Estimated by a model fitted to DFT

Q: What does ML-predicted r2SCAN+rVV10 give for Cmcm TiSi2(010) on Cmcm AgCuS(010) (remark: this method failed a lab check: work of separation)?
A: The work of interfacial separation is 2.03 J m⁻².

Task: estimate the ML-predicted r2SCAN+rVV10 result for a Nb₂AlC(0001) [P6₃/mmc]/ErMg(100) [Pm-3m] stack.
Answer: work of interfacial separation 3.15 J m⁻²

Q: What does ML-predicted r2SCAN+rVV10 give for a ZrB₁₂(110) [Fm-3m]/Si(110) [Fd-3m] stack (remark: this method failed a lab check: work of separation)?
A: The work of interfacial separation is 3.86 J m⁻².

Q: What does ML-predicted r2SCAN+rVV10 give for an YF₃(010) [Pnma]/Li₃Sb(100) [Fm-3m] stack?
A: The work of interfacial separation is 0.56 J m⁻².

Q: What does ML-predicted r2SCAN+rVV10 give for a Zr(10-10) [P6₃/mmc]/TlSe(100) [I4/mcm] stack (remark: this method failed a lab check: work of separation)?
A: The work of interfacial separation is 2.76 J m⁻².

Q: What does ML-predicted r2SCAN+rVV10 give for a TiSe(10-10) [P6₃/mmc]/Pt₂Ge(10-10) [P-62m] stack?
A: The work of interfacial separation is 2.11 J m⁻².

Q: What does ML-predicted r2SCAN+rVV10 give for a LaCu₂(0001) [P6/mmm]/CaCrO₄(100) [I4₁/amd] stack (remark: this method failed a lab check: work of separation)?
A: The work of interfacial separation is 2.93 J m⁻².

Task: estimate the ML-predicted r2SCAN+rVV10 result for P63/mcm Zr5Ge3(10-10) on I4/mmm Cs2HgO2(110) (remark: this method failed a lab check: work of separation).
Answer: work of interfacial separation 2.44 J m⁻²

Q: What does ML-predicted r2SCAN+rVV10 give for P3121 IrGe4(10-10) on I41/a AgTcO4(101) (remark: this method failed a lab check: work of separation)?
A: The work of interfacial separation is 0.95 J m⁻².

Q: What does ML-predicted r2SCAN+rVV10 give for an Ag₂BaGeS₄(001) [I-42m]/K₃As(0001) [P6₃/mmc] stack?
A: The work of interfacial separation is 0.67 J m⁻².

Q: What does ML-predicted r2SCAN+rVV10 give for a SiC(100) [F-43m]/ZrO₂(111) [Fm-3m] stack?
A: The work of interfacial separation is 3.04 J m⁻².

Task: estimate the ML-predicted r2SCAN+rVV10 result for a ZnSe(100) [F-43m]/CaCN₂(01-12) [R-3m] stack.
Answer: work of interfacial separation 0.7 J m⁻²

Q: What does ML-predicted r2SCAN+rVV10 give for Pnma NiSi(111) on I41md NbP(101)?
A: The work of interfacial separation is 3.72 J m⁻².

Q: What does ML-predicted r2SCAN+rVV10 give for a VTc(111) [Pm-3m]/GeO₂(10-10) [P3₁21] stack (remark: this method failed a lab check: work of separation)?
A: The work of interfacial separation is 3.62 J m⁻².

Q: What does ML-predicted r2SCAN+rVV10 give for the Sn(100)/AlN(11−20) interface (remark: this method failed its lab check)?
A: The work of separation (WoS) is 0.99 J m⁻².

Q: What does ML-predicted r2SCAN+rVV10 give for a SnF₃(111) [Fm-3m]/CaSnF₆(01-12) [R-3] stack?
A: The work of interfacial separation is 0.32 J m⁻².

Task: estimate the ML-predicted r2SCAN+rVV10 result for a SrSnO₃(010) [Pnma]/ZnSe(100) [F-43m] stack.
Answer: work of interfacial separation 1.2 J m⁻²

Task: estimate the ML-predicted r2SCAN+rVV10 result for P63/m Nb3S4(10-10) on P-3m1 CaZn2P2(0001) (remark: this method failed a lab check: work of separation).
Answer: work of interfacial separation 1.13 J m⁻²

Task: estimate the ML-predicted r2SCAN+rVV10 result for a NbGa₃(101) [I4/mmm]/Pd₂Si(11-21) [P-62m] stack.
Answer: work of interfacial separation 3.13 J m⁻²

Task: estimate the ML-predicted r2SCAN+rVV10 result for a CoSn(0001) [P6/mmm]/BaPd(010) [Cmcm] stack.
Answer: work of interfacial separation 1.71 J m⁻²

Task: estimate the ML-predicted r2SCAN+rVV10 result for a W(110) [Pm-3n]/AgSbF₆(110) [Ia-3] stack (remark: this method failed a lab check: work of separation).
Answer: work of interfacial separation 3.32 J m⁻²

Q: What does ML-predicted r2SCAN+rVV10 give for the Ca(001)/SrF₂(110) interface (remark: this method failed a lab check: a work of adhesion's change between two substrates)?
A: The work of separation (WoS) is 0.51 J m⁻².

Q: What does ML-predicted r2SCAN+rVV10 give for P4/mmm CoPt(001) on I4/mcm W2B(001)?
A: The work of interfacial separation is 6.24 J m⁻².

Q: What does ML-predicted r2SCAN+rVV10 give for a MgAg(100) [Pm-3m]/ThGe(100) [Fm-3m] stack?
A: The work of interfacial separation is 1.62 J m⁻².

Q: What does ML-predicted r2SCAN+rVV10 give for Pnnm Ti2Se(010) on Ccce AuSn4(001)?
A: The work of interfacial separation is 1.99 J m⁻².

Task: estimate the ML-predicted r2SCAN+rVV10 result for I-42m Cu2CdGeTe4(001) on Fm-3m LiF(100).
Answer: work of interfacial separation 0.23 J m⁻²

Task: estimate the ML-predicted r2SCAN+rVV10 result for a ZrH₂(101) [I4/mmm]/ScAl₃(100) [Pm-3m] stack.
Answer: work of interfacial separation 2.35 J m⁻²

Q: What does ML-predicted r2SCAN+rVV10 give for a LaS(100) [Fm-3m]/YB₄(110) [P4/mbm] stack?
A: The work of interfacial separation is 2.14 J m⁻².

Q: What does ML-predicted r2SCAN+rVV10 give for a CsS(011) [Immm]/ZnSnAs₂(110) [I-42d] stack?
A: The work of interfacial separation is 0.39 J m⁻².

Q: What does ML-predicted r2SCAN+rVV10 give for a Mo₂N(001) [I4₁/amd]/Bi₂TeO₆(010) [Cmce] stack (remark: this method failed a lab check: work of separation)?
A: The work of interfacial separation is 2.58 J m⁻².

Q: What does ML-predicted r2SCAN+rVV10 give for a ZrRu(111) [Pm-3m]/Co₂B(211) [I4/mcm] stack?
A: The work of interfacial separation is 4.29 J m⁻².

Q: What does ML-predicted r2SCAN+rVV10 give for the TiAl(101)/CdF₂(111) interface (remark: this method failed a lab check: a work of adhesion's change between two substrates)?
A: The work of separation (WoS) is 1.93 J m⁻².